Machine-learning estimates for possibly hypothetical materials

With ML-HSE06, we obtain for the (010) facet of IrMnSc₂O₆ in P2₁/c (from the bulk band edges) an ionization energy of 5.4 eV.

Calculations on the (010) facet of Ba₄In₆Se₁₃ in Iba2 (from the bulk band edges) with ML-HSE06 yield an ionization energy of 6.0 eV.

Calculations on the (20-1) surface of RbInW2O8 in C2/c (from the bulk band edges) with ML-r2SCAN yield an ionization energy of 7.4 eV.

Calculations on the (100) facet of AlP₃O₉ in P2₁/c (from the bulk band edges) with ML-HSE06 yield an ionization energy of 9.8 eV.

Calculations on the (111) surface of MgCdZn2S4 in Pc (from the bulk band edges) with ML-r2SCAN yield an ionization energy of 6.5 eV.

With ML-r²SCAN+rVV10, we obtain for the (100) surface of Rb2WSe4 in Pnma (from the bulk band edges) an ionization energy of 4.9 eV.

With ML-r2SCAN, we obtain for the (100) facet of DyOF in P4/nmm (from the bulk band edges) (remark: 4f levels left out) an ionization energy of 5.7 eV.

With ML-HSE06, we obtain for the (101) facet of SrMgC in Pnma (from the bulk band edges) an ionization energy of 2.5 eV.

Calculations on the (11-1) surface of CaZnGe2O6 in C2/c (from the bulk band edges) with ML-r2SCAN yield an ionization energy of 6.9 eV.

With ML-r2SCAN, we obtain for the (010) facet of SrZn₃O₄ in Pmn2₁ (from the bulk band edges) an ionization energy of 5.0 eV.

With ML-r²SCAN+rVV10, we obtain for the (103) facet of Zn₂GeP₂Te in I4̄m2 (from the bulk band edges) an ionization energy of 5.0 eV.

With ML-HSE06, we obtain for the (010) surface of K2Cu(H2P2O7)2·2H2O in P-1 (from the bulk band edges) an ionization energy of 7.8 eV.

With ML-r²SCAN+U, we obtain for the (100) facet of columbite-type NiNb₂O₆ (from the bulk band edges) an ionization energy of 6.7 eV.

With ML-r2SCAN, we obtain for the (110) facet of CoNbO₄ in I4₁md (from the bulk band edges) an ionization energy of 7.4 eV.

Calculations on the (100) surface of La2SiO4 in P21 (from the bulk band edges) with ML-r2SCAN yield an ionization energy of 3.1 eV.

With ML-HSE06, we obtain for the (101̄2) facet of Mn₂Sb₂O₇ in P3₁21 (from the bulk band edges) an ionization energy of 6.6 eV.

With ML-r²SCAN+rVV10, we obtain for the (110) surface of Cs3Ca2Br7 in I4/mmm (from the bulk band edges) an ionization energy of 7.0 eV.

With ML-r2SCAN, we obtain for the (110) facet of Y₃GaO₆ in Cmc2₁ (from the bulk band edges) an ionization energy of 5.6 eV.

With ML-HSE06, we obtain for the (112) surface of Mg3HfS5 in I4/mcm (from the bulk band edges) an ionization energy of 5.8 eV.

Calculations on the (011) facet of Ga₂GeSe₄ in Cccm (from the bulk band edges) with ML-HSE06 yield an ionization energy of 6.1 eV.

Calculations on the (0001) facet of ZnHg₃S₄ in P6₃/m (from the bulk band edges) with ML-HSE06 yield an ionization energy of 6.2 eV.

Calculations on the (0001) facet of Si₃MnO₇ in R3m (from the bulk band edges) with ML-HSE06 yield an ionization energy of 6.6 eV.

With ML-HSE06, we obtain for the (02-21) surface of KSbF6 in R-3 (from the bulk band edges) an ionization energy of 11.6 eV.

With ML-HSE06, we obtain for the (310) surface of PbSc2Te4 in P2/m (from the bulk band edges) an ionization energy of 5.1 eV.

Calculations on the (010) facet of RbSO₃F in P2₁/c (from the bulk band edges) with ML-r2SCAN yield an ionization energy of 7.7 eV.

Calculations on the (001) facet of C₁₉H₁₄O₂ in P1̄ (from the bulk band edges) with ML-r2SCAN yield an ionization energy of 5.2 eV.

With ML-HSE06, we obtain for the (010) facet of MgO in Ibam (from the bulk band edges) an ionization energy of 6.4 eV.

Calculations on the (10-10) surface of Ra3P6O6N8 in P-3 (from the bulk band edges) with ML-HSE06 yield an ionization energy of 5.6 eV.

Calculations on the (010) facet of SrLaTiSb₅O₁₇ in Pna2₁ (from the bulk band edges) with ML-r2SCAN yield an ionization energy of 7.7 eV.

Calculations on the (110) surface of BaF2 in Fm-3m (from the bulk band edges) with ML-HSE06 yield an ionization energy of 8.2 eV.

Calculations on the (101) facet of NaCsF₂ in Pnnm (from the bulk band edges) with ML-HSE06 yield an ionization energy of 7.2 eV.

Calculations on the (110) surface of Sr2ZnN2 in I4/mmm (from the bulk band edges) with ML-r2SCAN yield an ionization energy of 3.3 eV.